ML-r2SCAN gives ZnAlSbTe (R3m) an estimated band gap E$_{g}$ of 1.72 eV.
ML-r2SCAN+rVV10 predicts that CuAu(101) on a NaTaO$_{3}$(001) substrate (remark: this method failed a lab check) has a W$_{sep}$ of 0.73 J m-2.